Estimates for ideal, clean interfaces

1. NdZn (111) [Pm-3m] covered by Mg (0001) [P6₃/mmc]: ML-predicted r2SCAN+rVV10 W_sep 1.74 J/m^2
2. Ti₂O (10-10) [P-3m1] covered by MgPd (100) [Pm-3m]: ML-predicted r2SCAN+rVV10 W_sep 4.14 J/m^2
3. Sn (101) [I4₁/amd] covered by Ti₂N (110) [P4₂/mnm]: ML-predicted r2SCAN+rVV10 W_sep 3.56 J/m^2
4. Ta₅Ge₃ (110) [I4/mcm] covered by Co₂MnSi (111) [Fm-3m]: ML-predicted r2SCAN+rVV10 W_sep 4.63 J/m^2
5. I41/amd YSi2(103) on P63/mmc Tm(0001): ML-predicted r2SCAN+rVV10 W_sep 2.7 J/m^2
6. Pm-3m FeCo(110) on I-42d ZnSnAs2(110): ML-predicted r2SCAN+rVV10 (remark: this method failed a lab check: work of separation) W_sep 2.5 J/m^2
7. P63/mmc Ti(10-10) on Pmmn Cu3Sn(001): ML-predicted r2SCAN+rVV10 W_sep 3.24 J/m^2
8. LaAlO₃ (11-20) [R-3c] covered by TiTc (110) [Pm-3m]: ML-predicted r2SCAN+rVV10 (remark: this method failed a lab check: work of separation) W_sep 2.08 J/m^2